Estimates for ideal, clean interfaces

compound & method & remark & result \\
\hline
CuSe$_2$(101) covered by Cr(110) & ML-r2SCAN+rVV10 & - & work per unit area to separate the interface into two free surfaces 3.6 J/m2 \\
Pnma Cr3C(001) on P63/mmc ZrNi3(10-11) & ML-r2SCAN+rVV10 & - & work per unit area to separate the interface into two free surfaces 5.4 J/m2 \\
AgMg(110) on a brookite-type TiO$_2$(001) substrate & ML-r2SCAN+rVV10 & this method failed a lab check: a work of adhesion's change between two substrates & reversible work per unit area to separate the interface into two free surfaces 1.1 J/m2 \\
SrTiO$_3$(100) covered by HfMo$_2$(111) & ML-r2SCAN+rVV10 & this method failed a lab check: work of separation & work per unit area to separate the interface into two free surfaces 2.7 J/m2 \\
Sn(110) covered by TiB$_2$(10$\bar{1}$1) & ML-r2SCAN+rVV10 & - & work per unit area to separate the interface into two free surfaces 2 J/m2 \\
tetragonal PbTiO$_3$(100) covered by Cr(110) & ML-r2SCAN+rVV10 & this method failed a lab check: work of separation & work per unit area to separate the interface into two free surfaces 2.3 J/m2 \\
Tm(10$\bar{1}$0) covered by CoGa(110) & ML-r2SCAN+rVV10 & - & work per unit area to separate the interface into two free surfaces 3.2 J/m2 \\
MnTe(0001) covered by Nb$_3$Te(111) & ML-r2SCAN+rVV10 & this method failed a lab check: work of separation & work per unit area to separate the interface into two free surfaces 1.8 J/m2 \\
KErTe$_2$(0001) covered by TlInS$_2$(0001) & ML-r2SCAN+rVV10 & - & work per unit area to separate the interface into two free surfaces 0.6 J/m2 \\
Rh(111) on a W$_2$B(101) substrate & ML-r2SCAN+rVV10 & this method has passed no lab check, and failed one on pairs that react & reversible work per unit area to separate the interface into two free surfaces 5.5 J/m2 \\
NbGa$_3$(001) covered by HgIn(01$\bar{1}$2) & ML-r2SCAN+rVV10 & - & work per unit area to separate the interface into two free surfaces 1.8 J/m2 \\
Ti$_3$AlC$_2$(0001) covered by Pd$_3$Sn(111) & ML-r2SCAN+rVV10 & - & work per unit area to separate the interface into two free surfaces 4.2 J/m2 \\
R-3m Sr3V2O8(0001) on Fm-3m SrTe(100) & ML-r2SCAN+rVV10 & - & work per unit area to separate the interface into two free surfaces 0.7 J/m2 \\
CuBSe$_2$(101) covered by AlGaN$_2$(100) [wurtzite (11-20)] & ML-r2SCAN+rVV10 & - & work per unit area to separate the interface into two free surfaces 1.4 J/m2 \\
RbNdO$_2$(0001) covered by Nb$_2$C(201) & ML-r2SCAN+rVV10 & this method failed a lab check: work of separation & work per unit area to separate the interface into two free surfaces 0.5 J/m2 \\
LiPd(0001) covered by Nb$_2$B$_3$(010) & ML-r2SCAN+rVV10 & - & work per unit area to separate the interface into two free surfaces 3.9 J/m2 \\